Estimates for ideal, clean interfaces

| Crystal | Theory | Remark | Work of separation [J/m²] |
|---|---|---|---|
| Pm-3m Ti3AlN(100) on Fm-3m ScAs(100) | ML-r2SCAN+rVV10 | - | 1.7 |
| Pt(100) with a TbHg(111) overlayer | ML-r2SCAN+rVV10 | - | 4.6 |
| Im-3m Nb(110) on Pm-3n V3Si(100) | ML-r2SCAN+rVV10 | - | 4.4 |
| Nb2Se3(10-1) with a MgCu2(100) overlayer | ML-r2SCAN+rVV10 | - | 1.3 |
| LaMg(100) with an YCo5(11-21) overlayer | ML-r2SCAN+rVV10 | - | 2.9 |
| ScNiSb(100) with a Cu2ZnGeTe4(001) overlayer | ML-r2SCAN+rVV10 | - | 1.9 |
| film of Mg(0001) on CaMoO4(001) (scheelite structure) | ML-r2SCAN+rVV10 | this method failed a lab check: a work of adhesion's change between two substrates | 0.8 |
| Li(110) on TiSi-ended Ti5Si3(10−11) (Mn5Si3 structure) | ML-r2SCAN+rVV10 | this method has passed no lab check, and failed one on pairs that react | 1.9 |
| P4/nmm SrHCl(001) on P-43m Cu3VSe4(100) | ML-r2SCAN+rVV10 | - | 0.5 |
| Pmc21 AlInN2(110) [wurtzite (10-10)] on R-3 MgPSe3(0001) | ML-r2SCAN+rVV10 | - | 0.5 |
| Ir(111) with a CuAl2(110) overlayer | ML-r2SCAN+rVV10 | - | 5 |
| GaF3(10-14) with a LaBi(100) overlayer | ML-r2SCAN+rVV10 | this method failed a lab check: work of separation | 1.1 |
| MnF2(100) with an YSb(100) overlayer | ML-r2SCAN+rVV10 | this method failed a lab check: work of separation | 1 |
| Pm-3n Nb3Pt(110) on I23 Bi12SiO20(110) | ML-r2SCAN+rVV10 | this method failed a lab check: work of separation | 3.3 |
| film of Ag(111) on V-terminated VB2(0001) (aluminium diboride structure) | ML-r2SCAN+rVV10 | this method has passed no lab check, and failed one on pairs that react | 3.3 |
| RbLuS2(0001) with a Bi4O7(010) overlayer | ML-r2SCAN+rVV10 | - | 1.2 |